Surrogate-model predictions

| crystal | symmetry | case | method | remark | result |
|---|---|---|---|---|---|
| zircon-type HfSiO4 | - | Ta_Si substitutional defect paired with Sb on the Si sublattice at nearest-neighbour distance | surrogate HSE06 | - | binding energy (positive if they attract) (Fermi level at the valence band's top) -0.26 eV |
| 4H-SiC | - | Re_int in the 0 charge state | ML-r2SCAN | - | migration enthalpy 2.07 eV |
| InGaZnO4 | P2/m | Nb at a Zn site paired with substitutional Zn on the Ga sublattice, an ordered alloy | ML-estimated HSE06 | shallow levels aren't counted | transition level above valence band (+2/+1) 2.49 eV |
| quartz-type GeO2 | - | P_Ge substitution beside Ag in place of one Ge atom | ML-estimated HSE06 | - | fixed-charge binding energy (q = -2) 2.3 eV |
| Hf0.5Zr0.5O2 in hafnia's polar orthorhombic form, with Hf and Zr in alternate (001) planes | - | nearest-neighbour configuration of Zn substituting for Hf and Al at a site normally held by Hf | ML-predicted HSE06 | - | complex binding energy, Al_Hf(-1) + Zn_Hf(-2) → Al_Hf–Zn_Hf(-3) 0.03 eV |
| α-Al2O3 | R-3c | N-on-O substitution next to one Li atom in place of a host Al atom | ML-estimated HSE06 | - | binding energy when E_F lies at mid-gap -1.01 eV |
| zinc-blende ZnSe | F-43m | first-neighbour pair formed by the Si-on-Zn substitution and one Cl atom in place of a host Se atom | ML-estimated HSE06 | - | charge-neutral pair binding energy 0.67 eV |
| TiN | Fm-3m | P migration by the vacancy mechanism, rock-salt, on Ti's site, paired with a vacancy of Ti | ML-estimated r2SCAN | - | energy barrier for diffusion (excluding formation) 3.79 eV |
| diamond (C) | - | sulfur on the carbon site beside rhenium on the carbon site | ML-estimated HSE06 | - | binding energy (positive if they attract) (Re_C(-1) + S_C(-1) → Re_C–S_C(-2)) 3.78 eV |
| wurtzite GaN | - | interstitial Cr next to interstitial H | surrogate HSE06 | shallow levels aren't counted | location of ε(+3/+2) above the valence band edge 1.06 eV |
| zinc-blende ZnTe | - | Al interstitial in the +1 charge state | surrogate r2SCAN | - | long-range migration barrier 1.01 eV |
| ZnS | - | Cu_Zn–V_Zn complex in charge state -2, zinc-blende | ML-predicted r2SCAN | - | migration energy 1.29 eV |
| tetragonal rutile SnO2 | - | Si on Sn's site next to interstitial Fe | ML-estimated HSE06 | shallow levels aren't counted | +2/+1 level, VBM-referenced 2.16 eV |
| zinc-blende InP | - | 1NN complex of the Li-on-In substitution with a single O atom replacing P | ML-estimated HSE06 | shallow levels aren't counted | ε(0/-1) referenced to the valence band edge 0.13 eV |
| polar orthorhombic HfO2 | - | tungsten atom occupying a hafnium site paired with a chromium atom at an interstitial site | ML-estimated HSE06 | shallow levels aren't counted | -4/-5 level, VBM-referenced 5.79 eV |
| monoclinic ZrO2 | P21/c | carbon on the oxygen site paired with an extra, interstitial lithium atom | ML-predicted HSE06 | shallow levels aren't counted | transition level above valence band (+1/-1) 2.73 eV |
| wurtzite AlN | P63mc | Zn_Al-Zn_Al complex | estimated HSE06 | shallow levels aren't counted | +1/0 level, VBM-referenced 0.15 eV |
| Cu2O | Pn-3m | Mg_Cu-S_O complex | ML-predicted HSE06 | - | Fermi-level-dependent binding energy at the conduction band's bottom 0.07 eV |
| wurtzite BeO | P63mc | Ag substituting for Be directly beside interstitial K | ML-predicted HSE06 | - | equilibrium binding energy at mid-gap 1.09 eV |
| cubic BN | - | yttrium on the boron site next to interstitial sodium | ML-estimated HSE06 | shallow levels aren't counted | +1/0 level relative to the VBM 5.28 eV |
| silicon | - | complex of a C atom at an interstitial site and interstitial Fe | ML-estimated HSE06 | shallow levels aren't counted | transition level above valence band (+1/0) 0.33 eV |
| rock-salt MgO | - | C_O-In_Mg pair | estimated HSE06 | - | stabilization energy of the pair in C_O(+6) + In_Mg(+1) → C_O–In_Mg(+7) -2.75 eV |
| α-quartz SiO2 | - | N in place of one O atom beside a Cd_Si substitution | surrogate HSE06 | shallow levels aren't counted | ε(+2/+1) above the valence band maximum 1.1 eV |
| zinc-blende GaAs | - | Cu on Ga's site next to interstitial N | estimated HSE06 | shallow levels aren't counted | transition level above valence band (-1/-2) 1.09 eV |